Machine-learning estimates, not calculations

Q: What does ML-r²SCAN+rVV10 give for ThNi2 (0001) (P6/mmm) grown on HoRh (111) (Pm-3m)?
A: The work of separation W_sep is 3.97 J/m2.

Q: What does ML-r²SCAN+rVV10 give for Bi2Ru2O7 (111) (Fd-3m) grown on Ta (111) (Im-3m)?
A: The work of separation W_sep is 4.75 J/m2.

Q: What does ML-r²SCAN+rVV10 give for Th (100) (Fm-3m) grown on Ta (100) (Im-3m)?
A: The work of separation W_sep is 3.14 J/m2.

Task: estimate the ML-r²SCAN+rVV10 result for P6/mmm NbAu2(11-20) on Pm-3m SrTl(110).
Answer: work of separation W_sep 2.41 J/m2

Q: What does ML-r²SCAN+rVV10 give for Ag (110) (Fm-3m) grown on AlAs (111)B (F-43m) (remark: this method failed a lab check: work of separation)?
A: The work of separation W_sep is 1.63 J/m2.

Task: estimate the ML-r²SCAN+rVV10 result for P6/mmm YCu5(10-10) on Fd-3m LaRu2(100).
Answer: work of separation W_sep 2.87 J/m2

Task: estimate the ML-r²SCAN+rVV10 result for PdCu3 (100) (Pm-3m) grown on AgCl (100) (Fm-3m) (remark: this method failed a lab check: work of separation).
Answer: work of separation W_sep 1.4 J/m2

Q: What does ML-r²SCAN+rVV10 give for Fd-3m C(111) on Fm-3m Cs2TeBr6(111)?
A: The work of separation W_sep is 0.23 J/m2.

Task: estimate the ML-r²SCAN+rVV10 result for P4/mbm Ta3B2(110) on Pa-3 MgSe2(110) (remark: this method failed a lab check: work of separation).
Answer: work of separation W_sep 3.42 J/m2

Task: estimate the ML-r²SCAN+rVV10 result for Mg(0001) on YTaO4(010) (M′-fergusonite structure) (remark: this method failed a lab check: a work of adhesion's change between two substrates).
Answer: work of separation W_sep 0.66 J/m2

Q: What does ML-r²SCAN+rVV10 give for LaCuOS (001) (P4/nmm) grown on Cu2HgSiTe4 (001) (I-42m)?
A: The work of separation W_sep is 1 J/m2.

Task: estimate the ML-r²SCAN+rVV10 result for PtCoO2 (0001) (R-3m) grown on NaI (100) (Fm-3m) (remark: this method failed a lab check: work of separation).
Answer: work of separation W_sep 1.36 J/m2

Task: estimate the ML-r²SCAN+rVV10 result for an AgMg (110)/B-terminated VB2 (0001) stack (remark: this method has passed no lab check, and failed one on pairs that react).
Answer: work of separation W_sep 2.74 J/m2

Task: estimate the ML-r²SCAN+rVV10 result for VB (010) (Cmcm) grown on MgF2 (110) (P42/mnm) (remark: this method failed a lab check: work of separation).
Answer: work of separation W_sep 0.98 J/m2

Q: What does ML-r²SCAN+rVV10 give for Ca (100) (Fm-3m) grown on NaBr (100) (Fm-3m) (remark: this method failed a lab check: work of separation)?
A: The work of separation W_sep is 0.23 J/m2.

Task: estimate the ML-r²SCAN+rVV10 result for ZrIr3 (100) (Pm-3m) grown on Ni3Sn4 (100) (C2/m).
Answer: work of separation W_sep 3.98 J/m2